To the reader: each result here is what a machine-learned model estimates the named functional would give, not a calculation or measurement. Some random noise has been added.

Q: What is the ML-predicted HSE06 neutral-state binding energy for substitutional Nb with the Nb-on-Ge substitution as its nearest neighbour in germanium? A: 0.80 eV.
The neutral-pair binding energy (positive when the pair is more stable than its separate neutral parts) for a single Cr atom replacing Si next to Ta occupying one Si site in silicon, according to ML-predicted HSE06, is 2.9 eV.
When the Al-on-Si substitution directly beside the Ta_i defect in SiGe, ordered as zinc blende (the real alloy is random) is treated with ML-predicted HSE06, the defect-pair binding energy (all species neutral, positive for attraction) is 1.65 eV.
As for Mo at an interstitial site trapped by a vacancy with one S on neighbouring lattice sites in Si, the trap binding energy (last interstitial only, all species neutral, positive if trapped) with ML-predicted HSE06 comes out at 2.84 eV.
The ML-predicted HSE06 result for the pair binding energy (neutral charge states, negative if unbound) of the Ni_i defect immediately neighbouring one S atom in an interstitial position in Ge (Fd-3m) is 1.0 eV.
Note that the ML-predicted HSE06 total binding energy (fully separated minus clustered, neutral charge states throughout) for the InZn3V complex in silicon is 6.5 eV.
This section concerns Sb substituting for Si with Mn substituting for Ge as its nearest neighbour in SiGe (remark: all defects neutral), whose binding energy in ML-predicted HSE06 is 1.72 eV.
The interstitial-to-cluster binding energy that ML-predicted HSE06 assigns to the Zn interstitial trapped by the BiV complex in Ge (remark: all defects neutral) is about 3.6 eV.
Note that the ML-predicted HSE06 incremental binding energy (separate cluster and interstitial minus the combined complex, all neutral) for S at an interstitial site attached to the Te2V cluster in Si is 3.6 eV.
Going by ML-predicted HSE06, the total binding energy (fully separated minus clustered, neutral charge states throughout) for the vacancy-dopant cluster Be3BV in Si should be 5.1 eV.
